Estimates, from a fitted model

Columns: ML-estimated formation enthalpy [eV per atom]; ML-estimated volume per atom [Å³]
Cs$_{2}$ReBr$_{6}$ = -1.27 34
FeBi = 0.14 21
Zr$_{5}$Ta$_{3}$Si$_{4}$ = -0.82 17.9
Hg2Ni = -0.03 18.5
InSb$_{3}$N$_{4}$ = 0.14 16.5
Sb2S = -0.18 27
Ca$_{2}$TiGe$_{2}$F$_{16}$ = -3.30 14.1
Tl$_{2}$S$_{3}$ (thallium(III) sulfide) = -0.24 26